Formula	Space group	Case	Theory	Remark	Result
InCd3Mn5CsCl18	P2_1/c, No. 14	-	ML-hybrid DFT (HSE06)	-	predicted band gap 3.27 eV
Sn3Nb8C6	P-6m2, No. 187	-	an ML model of the bands' velocities (r²SCAN, with PBEsol's spin-orbit correction)	-	plasma energy in r2SCAN 4.12 eV
Ta4CdO11(11-22)	P6_322, No. 182	-	ML-RPBE	-	adsorption energy of H by RPBE 0.34 eV
Ta3Zr2MgSe6(01-13)	P-3m1, No. 164	-	ML-RPBE	-	adsorption energy of OH by RPBE -1.58 eV
Al2Ga3Cu11Bi8Se10	C2/c	-	ML-hybrid DFT (HSE06)	-	predicted band gap 0.43 eV
SnHgRb2Se4	Pmn2_1, No. 31	-	ML-HSE06+D3	-	predicted band gap 2.06 eV
Al5Sc5Tb6La	P2/m, No. 10	-	ML-DFT (r2SCAN)	-	resistivity at 300 K 154 μΩ cm
trigonal Si3N4(10-10)/D019 Ti3Al(10-10) stack	-	-	ML-r²SCAN+rVV10	this method failed a lab check	work of separation 4.14 J/m²
Zr4Ba7O15	Cmmm, No. 65	-	ML-DFT (r2SCAN)	without LO-TO splitting	top optical phonon 753 cm⁻¹
Sc3BiS6	P2_1/m, No. 11	-	ML-DFT (r2SCAN)	-	static permittivity 44.4
amorphous Hf19Si31Ti50 alloy	-	-	ML-DFT (r2SCAN)	a learned potential made the glass; the modulus is about 15% above a fully relaxed glass's	Young's modulus 141 GPa
P4/nmm LaOF(101) on R-3m RbSmO2(0001)	-	-	ML-r²SCAN+rVV10 with HSE06 band edges	4f levels left out	valence offset (film less substrate) -4.46 eV
a-Al0.73Si0.27OxNy (N/(N+O) = 0.27)	-	-	ML-DFT (r2SCAN)	a learned potential made the glass	formation energy -2.50 eV/atom
NbHfO4(21-1)	P2_1/c, No. 14	-	ML-RPBE	-	adsorption energy of N by RPBE -0.52 eV
AgInAlO6P(010)	Cc, No. 9	-	ML-DFT (r2SCAN)	-	ionization potential 6.42 eV
Zr	P6_3/mmc, No. 194	Ti as a dilute alloying solute	ML-DFT (r2SCAN)	-	heat of solution from its element 0.26 eV
amorphous Se64Ta36 oxynitride with 30% N	-	-	an ML model of a learned potential	-	density 5.18 g/cm³
NbInSrO5	C2/c, No. 15	-	ML-DFT (r2SCAN)	without LO-TO splitting	top optical phonon 838 cm⁻¹
Ga2Ti(105)	I4_1/amd, No. 141	-	ML-r²SCAN+rVV10	-	work function 4.43 eV
KHf2(AsO4)3	R-3c	interstitial H, in the growth that favours it most	ML-r²SCAN with HSE06 band edges	further charges may be stable	formation energy with Fermi level in mid gap 0.98 eV
Ta2SnSe6 bilayer	-	-	ML-r²SCAN+rVV10	this method failed a lab check	work of separation 0.318 J/m²
Pa12AsPt3C8	Cm	(120) surface	ML-RPBE	-	adsorption energy of H by RPBE -0.62 eV
monolayer SnS2/Pb(110) interface	-	-	ML-r²SCAN+rVV10 with HSE06 band edges	this method failed a lab check	electron barrier 0.16 eV
Al0.125Ga0.875As0.5625P0.4375/In0.375Ga0.625P on GaAs(110)	-	-	ML-HSE06 with spin–orbit coupling	this method failed a lab check	hole barrier from the first layer into the second 0.23 eV
CuPd(110)/Ti2N(110) interface	-	-	ML-r²SCAN+rVV10	this method failed a lab check	work of separation 3.74 J/m²
CdFBr	P-3m1, No. 164	-	ML-HSE06+D3	-	predicted band gap 3.67 eV
rhombohedral La4Ti3O12(10-14)/PbFCl-type LaSF(001) heterointerface	-	-	ML-r²SCAN+rVV10 with HSE06 band edges	-	valence offset (film less substrate) -0.95 eV
VRb4F6	R-3c, No. 167	-	ML-r²SCAN+U	-	mean electron mass 0.52 electron masses
C9H7CrO3	P-1	-	ML-r²SCAN+rVV10	-	bulk modulus 12.1 GPa
Al3In2As5	C2, No. 5	-	ML-hybrid DFT (HSE06)	-	electronic permittivity 9.2
AgAuLi2As2	Pna2_1, No. 33	-	ML-hybrid DFT (HSE06)	-	energy of formation -0.39 eV per atom
Sc3ZrO	R3m	neutral O vacancy, O-rich	ML-DFT (r2SCAN)	-	defect formation energy 6.64 eV